Rough figures, taken from calculations and perturbed at random

Compound, Case, Method, Binding energy of the complex for Si_Hf^0 + Si_Hf^+ ⇌ (Si_Hf-Si_Hf)^+ (> 0 is attractive) [eV]
baddeleyite-type HfO2, Si_Hf-Si_Hf associate, approximate HSE06, 0.78